Surrogate-model predictions

Crystal & Theory & Remark & Work of separation per unit area [J m-2] \\
\hline
C2/m CoGe(110) on P63/mmc PtSn(10-10) & estimated r2SCAN+rVV10 & - & 1.9 \\
monoclinic YTaO4(010) covered by body-centered cubic Mo(110) & estimated r2SCAN+rVV10 & this method failed a lab check: work of separation & 1.5 \\